Surrogate-model predictions

1. α-Al2O3 [R-3c], Be on Al's site next to Fe on Al's site: ML-DFT-HSE06 (remark: shallow levels aren't counted) (0/-1) level relative to the valence band maximum 1.71 eV
2. α-GaN, complex formed by an interstitial O atom and an Ag atom occupying a Ga lattice site: estimated DFT-HSE06 (remark: shallow levels aren't counted) (+1/0) level relative to the valence band maximum 0.39 eV
3. HfSiO4 [I41/amd], Ag on Si's site next to Nb on Si's site: surrogate DFT-HSE06 (remark: shallow levels aren't counted) (+2/+1) level relative to the valence band maximum 0.37 eV
4. 4H-SiC, complex formed by an interstitial K atom and a N atom occupying a Si lattice site: ML-estimated DFT-HSE06 pair binding energy ((N_Si–K_i)^{••} from N_Si^{•} + K_i^{•}, energy released on pairing) -0.03 eV